| formula | functional | remark | result |
|---|---|---|---|
| P63mc CdSe(0001)A on Fm-3m PbS(111) | ML-r2SCAN+rVV10 with HSE06 band edges | - | valence band lineup (CdSe measured from PbS) -1.03 eV |
| SiC2N4(111) [Pn-3m]/PdP2O6(210) [Pmna] | ML-r2SCAN+rVV10 with HSE06 band edges | - | valence band lineup (SiC2N4 measured from PdP2O6) 0.12 eV |
| Nb2O5(100) [C2/c]/NaI(100) [Fm-3m] | ML-r2SCAN+rVV10 with HSE06 band edges | - | valence band lineup (Nb2O5 measured from NaI) -2.45 eV |
| SrH2(011) [Pnma]/BaSnO3(100) [Pm-3m] | ML-r2SCAN+rVV10 with HSE06 band edges | - | valence band lineup (SrH2 measured from BaSnO3) 1.12 eV |
| KLaO2(0001) [R-3m]/KMgH3(100) [Pm-3m] | ML-r2SCAN+rVV10 with HSE06 band edges | - | valence band lineup (KLaO2 measured from KMgH3) 1.31 eV |
| SrV2O6(100) [Pnma]/BaMg2Bi2(0001) [P-3m1] | ML-r2SCAN+rVV10 with HSE06 band edges | - | valence band lineup (SrV2O6 measured from BaMg2Bi2) -4.09 eV |
| PtF4(110) [Fdd2]/Al4CO4(110) [Cmc2_1] | ML-r2SCAN+rVV10 with HSE06 band edges | - | valence band lineup (PtF4 measured from Al4CO4) -0.51 eV |
| ScF3(110) [Pm-3m]/GeO2(110) [P4_2/mnm] | ML-r2SCAN+rVV10 with HSE06 band edges | - | valence band lineup (ScF3 measured from GeO2) -2.94 eV |
| Zr3GeO8(001) [I-42m]/CaSe(100) [Fm-3m] | ML-r2SCAN+rVV10 with HSE06 band edges | - | valence band lineup (Zr3GeO8 measured from CaSe) -3.17 eV |
| Sb2Te3(0001) [R-3m]/Cs2ZrCl6(100) [Fm-3m], fit 2 | ML-r2SCAN+rVV10 with HSE06 band edges | - | valence band lineup (Sb2Te3 measured from Cs2ZrCl6) 2.23 eV |
| Fm-3m SrO(100) on I41/a SrZnF4(001) | ML-r2SCAN+rVV10 with HSE06 band edges | - | valence band lineup (SrO measured from SrZnF4) 3.70 eV |
| ZrO2(110) [Pca2_1]/Ho2O2Se(01-11) [P-3m1] | ML-r2SCAN+rVV10 with HSE06 band edges | 4f levels left out | valence band lineup (ZrO2 measured from Ho2O2Se) -2.47 eV |